Output of a DFT surrogate (not simulated directly)

When monoclinic Ba₆Sr₄La₂Cr₃SeO₂₄ (P2₁/c) is calculated with ML-r2SCAN meta-GGA, the universal anisotropy index is 0.261.
When Cu2CrTe4 (P-42m) is calculated with ML-r²SCAN+rVV10, the universal anisotropy index is 0.93.